Values estimated by a neural network for materials that may not exist

We ran ML-r2SCAN on Fe1 Tc14 V2 W1 Zr1 (I4/mmm) and found that its ρλ is 12.2 ×10⁻¹⁶ Ω m².
When Mn3 Sc9 Sr1 (C2/m) is calculated with ML-r2SCAN, the ρλ is 41.8 ×10⁻¹⁶ Ω m².
We ran ML-r2SCAN on Cu1 Ga1 Mn1 Rh1 (I-4m2) and found that its ρλ is 15.1 ×10⁻¹⁶ Ω m².
When Ga1 Si2 Y5 (I4/mcm) is calculated with ML-r2SCAN, the ρλ is 41.3 ×10⁻¹⁶ Ω m².
When Er1 Ir2 Pt1 Ru2 Zr6 (P4/mmm) is calculated with ML-r2SCAN, the ρλ is 15.3 ×10⁻¹⁶ Ω m².
We ran ML-r2SCAN on In6Ga3Co2 (I4/mmm) and found that its ρλ is 20.4 ×10⁻¹⁶ Ω m².
We ran ML-r2SCAN on ZrTiIr2 (Imm2) and found that its ρλ is 16.3 ×10⁻¹⁶ Ω m².
We ran ML-r2SCAN on Bi1 C2 In1 Ti4 (P-6m2) and found that its ρλ is 16.2 ×10⁻¹⁶ Ω m².
We ran ML-r2SCAN on As3 Ge1 La2 Pt4 (P-4m2) and found that its ρλ is 19.3 ×10⁻¹⁶ Ω m².
We ran ML-r2SCAN on Ba24 Co3 Ni1 Pt6 Re2 (P2/m) and found that its ρλ is 68 ×10⁻¹⁶ Ω m².
We ran ML-r2SCAN on Ga1 Mn2 Nb1 (Fm-3m) and found that its ρλ is 12.4 ×10⁻¹⁶ Ω m².
When CaLa3Te4 (Imm2) is calculated with ML-r2SCAN, the ρλ is 23.7 ×10⁻¹⁶ Ω m².
When Ir1 Pt2 Sn3 (Pmma) is calculated with ML-r2SCAN, the ρλ is 14.1 ×10⁻¹⁶ Ω m².
When HfY14Al (Amm2) is calculated with ML-r2SCAN, the ρλ is 49.2 ×10⁻¹⁶ Ω m².
We ran ML-r2SCAN on Sn4InGe3 (Pmm2) and found that its ρλ is 26.9 ×10⁻¹⁶ Ω m².
We ran ML-r2SCAN on Nb1 Ru5 Ti4 (P4/mmm) and found that its ρλ is 18.2 ×10⁻¹⁶ Ω m².